Machine-learning estimates, not calculations

a TbTe (100)/GeSb2Te4 (0001) junction was studied in ML-estimated r2SCAN+rVV10 (remark: this method failed a lab check: work of separation), where its W_sep equals 0.71 J/m2.

a NbPd3 (001)/NbAs2 (20-1) junction was studied in ML-estimated r2SCAN+rVV10, where its W_sep equals 3.3 J/m2.

Within ML-estimated r2SCAN+rVV10, a Sr2NBr (0001)/tetragonal PbTiO3 (100) junction is found to have a W_sep of 0.34 J/m2.

a MoB (001)/Rh (100) junction was studied in ML-estimated r2SCAN+rVV10, where its W_sep equals 5.25 J/m2.

a HfIr3 (110)/Sr2Ru3O10 (10-1) junction was studied in ML-estimated r2SCAN+rVV10, where its W_sep equals 4.29 J/m2.

Pm-3m HfRu(111) on P4/mbm YB4(100) was studied in ML-estimated r2SCAN+rVV10, where its W_sep equals 3.54 J/m2.

Within ML-estimated r2SCAN+rVV10, a Pt (111)/AgCu2PS4 (010) junction (remark: this method failed a lab check: work of separation) is found to have a W_sep of 1.53 J/m2.

a Ni2Si (101)/CaH2 (001) junction was studied in ML-estimated r2SCAN+rVV10 (remark: this method failed a lab check: work of separation), where its W_sep equals 1.54 J/m2.

P42/mnm CoGa3(111) on Fddd TiGe2(010) was studied in ML-estimated r2SCAN+rVV10, where its W_sep equals 2.12 J/m2.

a Ni (100)/Sr2ZnN2 (001) junction was studied in ML-estimated r2SCAN+rVV10 (remark: this method failed a lab check: work of separation), where its W_sep equals 1.16 J/m2.

a MgSb2O6 (001)/SnO2 (100) junction was studied in ML-estimated r2SCAN+rVV10, where its W_sep equals 1.4 J/m2.

Within ML-estimated r2SCAN+rVV10, Be (0001)/LaInO3 (100) (remark: this method failed a lab check: a work of adhesion's change between two substrates) is found to have a W_sep of 1.93 J/m2.